Q: What does ML-HSE06 + SOC give for the interface of Hg₀.₅Zn₀.₀₆₂₅Cd₀.₄₃₇₅Se₀.₄₃₇₅Te₀.₅₆₂₅ with Cd₀.₁₈₇₅Zn₀.₈₁₂₅Te, coherently strained to (001)-oriented Zn₀.₃₇₅Cd₀.₆₂₅Te (remark: this method failed a lab check)?
A: The hole barrier from the first layer into the second is -0.04 eV.